# Surrogate-model predictions for possibly hypothetical materials (not calculations)

[ML-r2SCAN meta-GGA] ScRh3 on InP(110): interface energy = -0.54 J/m²
[ML-r2SCAN meta-GGA] AlGaSb2(001)–TaRh3 interface: interface energy = 0.38 J/m²
[ML-r2SCAN meta-GGA] Ga2AsSb(110)–Sn interface: interface energy = 0.35 J/m²
[ML-r2SCAN meta-GGA] 4H-SiC(0001)–TiCo3 interface: interface energy = 1.82 J/m²
[ML-r2SCAN meta-GGA] GaP(001)–NbO interface: interface energy = -0.25 J/m²
[ML-r2SCAN meta-GGA] InGaAs2(001)–HfGe interface: interface energy = 0.50 J/m²
[ML-r2SCAN meta-GGA] HfRh3 on diamond(110): interface energy = 4.04 J/m²
[ML-r2SCAN meta-GGA] α-Ga2O3(0001)–TiRh3 interface: interface energy = 0.44 J/m²
[ML-r2SCAN meta-GGA] Ge(001)–CoGa interface: interface energy = 0.86 J/m²
[ML-r2SCAN meta-GGA] Ga2AsP(001)–Pt2Ga3 interface: interface energy = 0.92 J/m²
[ML-r2SCAN meta-GGA] AlP(110)–Zr interface: interface energy = -0.94 J/m²
[ML-r2SCAN meta-GGA] HfMo2 on ZnTe(110): interface energy = 0.87 J/m²
[ML-r2SCAN meta-GGA] ZnSe(110)–HfOs interface: interface energy = 0.78 J/m²
[ML-r2SCAN meta-GGA] Ge(001)–HfN interface: interface energy = 1.36 J/m²
[ML-r2SCAN meta-GGA] GaN(10-10)–ZrSi2 interface: interface energy = 0.76 J/m²
[ML-r2SCAN meta-GGA] CdS(000-1)–Gd3Si5 interface: interface energy = -1.30 J/m²